Machine-learning estimates, not calculations

formula & method & remark & interfacial work of separation [J/m^2] \\
\hline
P4/mmm MnPt(001) on Fd-3m TiW(111) [bcc (111)] & surrogate r2SCAN+rVV10 & - & 4.67 \\
AlAs(100) covered by LaAsTe(001) & surrogate r2SCAN+rVV10 & - & 1.16 \\
Tm(0001) covered by YMg(100) & surrogate r2SCAN+rVV10 & - & 2.16 \\
RbDyO2(10-14) covered by Hf3Ge2(100) & surrogate r2SCAN+rVV10 & this method failed a lab check: work of separation & 1.73 \\
ScPtSb(110) covered by NbGa3(001) & surrogate r2SCAN+rVV10 & this method failed a lab check: work of separation & 2.2 \\
RuB2(001) covered by Mo5Si3(101) & surrogate r2SCAN+rVV10 & - & 4.37 \\
AuBr(001) covered by HgPo(110) & surrogate r2SCAN+rVV10 & this method failed a lab check: work of separation & 0.34 \\
Fm-3m Pb(100) on P4/nmm ZrS(001) & surrogate r2SCAN+rVV10 & - & 0.78 \\
Bi(0001) covered by Pt2Si(100) & surrogate r2SCAN+rVV10 & - & 1.2 \\
Pt3Sn(111) on TiC(110) (rock salt structure) & surrogate r2SCAN+rVV10 & this method has passed no lab check, and failed one on pairs that react & 3.82 \\
Pm-3m LaCd(110) on I-42d MgGeP2(001) & surrogate r2SCAN+rVV10 & this method failed a lab check: work of separation & 2.1 \\
Gd2BiO2(001) covered by Ni3S2(10-11) & surrogate r2SCAN+rVV10 & - & 3.07 \\
P42/ncm AuI(001) on P63/mmc InGaO3(11-20) & surrogate r2SCAN+rVV10 & - & 0.36 \\
Zn(0001) on CaMoO4(112) (scheelite structure) & surrogate r2SCAN+rVV10 & this method failed a lab check: a work of adhesion's change between two substrates & 0.39 \\
NdMg2(110) covered by VB2(10-12) & surrogate r2SCAN+rVV10 & - & 3.28 \\
Mo2B(001) covered by Nb3Te4(10-10) & surrogate r2SCAN+rVV10 & - & 2.26 \\